Surrogate-model predictions

Formula; Functional; Remark; Work of separation [J/m²]
MoB2(10-11) (R-3m)/TiB2(10-11) (P6/mmm) interface; surrogate r2SCAN+rVV10; -; 4.61
Ru(10-11) (P6_3/mmc)/CuInS2(103) (I-42d) interface; surrogate r2SCAN+rVV10; this method failed a lab check: work of separation; 3.09
YB6(110) (Pm-3m)/SrZrN2(10-14) (R-3m) interface; surrogate r2SCAN+rVV10; this method failed a lab check: work of separation; 1.77
Zr2Se(100) (Pnnm)/ThNi2(0001) (P6/mmm) interface; surrogate r2SCAN+rVV10; -; 3.05
TiSi2(001) (Fddd)/ThCl4(101) (I4_1/amd) interface; surrogate r2SCAN+rVV10; this method failed a lab check: work of separation; 0.57
Fm-3m Co2MnGa(100) on Pm-3m ScPt3(100); surrogate r2SCAN+rVV10; -; 5.44
CuAu3(111) (Pm-3m)/MoP2(010) (Cmc2_1) interface; surrogate r2SCAN+rVV10; -; 1.76
Pd3Sn(110) (Pm-3m)/LaPt2(110) (Fd-3m) interface; surrogate r2SCAN+rVV10; -; 3.56
film of AgMg(110) on fluorite-structured BaF2(110); surrogate r2SCAN+rVV10; this method failed a lab check: a work of adhesion's change between two substrates; 0.7
film of CuAu(101) on fluorite-structured CdF2(111); surrogate r2SCAN+rVV10; this method failed a lab check: a work of adhesion's change between two substrates; 0.73
film of Pd(111) on zircon-structured ZrSiO4(100); surrogate r2SCAN+rVV10; this method failed a lab check: a work of adhesion's change between two substrates; 1
Nb(110) (Im-3m)/TmNiSb(100) (F-43m) interface; surrogate r2SCAN+rVV10; this method failed a lab check: work of separation; 2.86
R-3c ZnCO3(10-14) on P63mc CdS(11-20); surrogate r2SCAN+rVV10; -; 0.29
CuS2(100) (Pa-3)/Pb2OClF(010) (Cmme) interface; surrogate r2SCAN+rVV10; this method failed a lab check: work of separation; 0.37
P-6m2 MoC(11-20) on Fm-3m LiCl(100); surrogate r2SCAN+rVV10; this method failed a lab check: work of separation; 0.51
TiRe(100) (Pm-3m)/SrGa4(103) (I4/mmm) interface; surrogate r2SCAN+rVV10; -; 3.29
Im-3m Ta(110) on P2/c YTaO4(001); surrogate r2SCAN+rVV10; this method failed a lab check: work of separation; 2.12
Ti3AlC(100) (Pm-3m)/ScGe(001) (Cmcm) interface; surrogate r2SCAN+rVV10; -; 2.83
Ti(10-10) (P6_3/mmc)/TiS2(0001) (P-3m1) interface; surrogate r2SCAN+rVV10; this method failed a lab check: work of separation; 3.28
ZnV2O6(201) (C2/m)/BaZnOS(010) (Cmcm) interface; surrogate r2SCAN+rVV10; -; 0.66
V3B4(001) (Immm)/TiB(101) (Pnma) interface; surrogate r2SCAN+rVV10; -; 4.71
Mg3Nb6O11(01-12) (P-3m1)/Zn2SnO4(001) (Imma) [spinel (100)] interface; surrogate r2SCAN+rVV10; -; 2.08
Pm-3m FeNi3(111) on Im-3m Cr(100); surrogate r2SCAN+rVV10; -; 4.07
Ni(001) on MoC(10−10) (tungsten carbide structure); surrogate r2SCAN+rVV10; this method has passed no lab check, and failed one on pairs that react; 4.93